Estimates for ideal, clean interfaces

## Zr3O(0001) [R-3c]/Sr(0001) [P6_3/mmc] stack
ML-r²SCAN+rVV10 results
work of separation: 1.77 J/m²

## Nb6C5(110) [C2/m]/NbIr(100) [P4/mmm] stack
ML-r²SCAN+rVV10 results
work of separation: 4.82 J/m²

## HfO2(110) [Pca2_1]/SrZrN2(10-14) [R-3m] stack
ML-r²SCAN+rVV10 results
work of separation: 2 J/m²

## Na(110) on NiGe(210) (MnP structure)
ML-r²SCAN+rVV10 results
remark: this method has passed no lab check, and failed one on pairs that react
work of separation: 1.45 J/m²

## CuAl2(110) [I4/mcm]/ScPO4(110) [I4_1/amd] stack
ML-r²SCAN+rVV10 results
remark: this method failed a lab check: work of separation
work of separation: 0.71 J/m²

## Sc3InN(110) [Pm-3m]/VNi3(112) [I4/mmm] stack
ML-r²SCAN+rVV10 results
work of separation: 2.88 J/m²

## CaZn2As2(10-11) [P-3m1]/Na2Se(111) [Fm-3m] stack
ML-r²SCAN+rVV10 results
work of separation: 0.45 J/m²

## Na(100) [Im-3m]/TiIr3(100) [Pm-3m] stack
ML-r²SCAN+rVV10 results
work of separation: 1.87 J/m²

## Au(110) [Fm-3m]/V5Si3(100) [I4/mcm] stack
ML-r²SCAN+rVV10 results
work of separation: 3.72 J/m²

## KMgH3(110) [Pm-3m]/BaTiO3(110) [P4mm] stack
ML-r²SCAN+rVV10 results
work of separation: 2.12 J/m²

## Hf3AlN(021) [Cmcm]/CoGe2(110) [Cmce] stack
ML-r²SCAN+rVV10 results
work of separation: 3.98 J/m²

## TiO(201) [C2/m]/NiAl(110) [Pm-3m] stack
ML-r²SCAN+rVV10 results
work of separation: 2.32 J/m²